Estimates for ideal, clean interfaces

## Mo₅Si₃ (110) (I4/mcm) on top of LaCd (110) (Pm3̄m)
surrogate r2SCAN+rVV10 results
ideal work of separation (W_sep): 2.61 J/m2

## P63/mcm Hf5Ge3(10-10) on Fd-3m LaRh2(110)
surrogate r2SCAN+rVV10 results
ideal work of separation (W_sep): 4.87 J/m2

## Cu₃Sn (100) (Pmmn) on top of BaNiO₃ (101̄0) (P6₃/mmc)
surrogate r2SCAN+rVV10 results
remark: this method failed a lab check: work of separation
ideal work of separation (W_sep): 0.76 J/m2

## I4/mmm TiGa3(112) on P63/mmc Be(10-10)
surrogate r2SCAN+rVV10 results
ideal work of separation (W_sep): 2.56 J/m2

## TaB₂ (101̄2) (P6/mmm) on top of V (110) (Im3̄m)
surrogate r2SCAN+rVV10 results
ideal work of separation (W_sep): 5.81 J/m2

## P-6m2 TaN(10-11) on I41/amd Mo2N(001)
surrogate r2SCAN+rVV10 results
ideal work of separation (W_sep): 4.02 J/m2

## Ti₆Ge₅ (010) (Ibam) on top of MnPd (110) (P4/mmm)
surrogate r2SCAN+rVV10 results
ideal work of separation (W_sep): 3.06 J/m2

## Fm-3m Au(100) on P63/mmc Co(0001)
surrogate r2SCAN+rVV10 results
ideal work of separation (W_sep): 3.31 J/m2

## LaPb₃ (111) (Pm3̄m) on top of GaS (0001) (P6₃/mmc)
surrogate r2SCAN+rVV10 results
remark: this method failed a lab check: work of separation
ideal work of separation (W_sep): 0.4 J/m2

## BaNb₄O₆ (001) (P4/mmm) on top of LiZnP (110) (F4̄3m)
surrogate r2SCAN+rVV10 results
remark: this method failed a lab check: work of separation
ideal work of separation (W_sep): 0.91 J/m2

## I4/m Zr5Te4(110) on C2/c Bi2Ti4O11(100)
surrogate r2SCAN+rVV10 results
remark: this method failed a lab check: work of separation
ideal work of separation (W_sep): 0.7 J/m2

## V (100) (Im3̄m) on top of Hf₂Si (001) (I4/mcm)
surrogate r2SCAN+rVV10 results
ideal work of separation (W_sep): 4.19 J/m2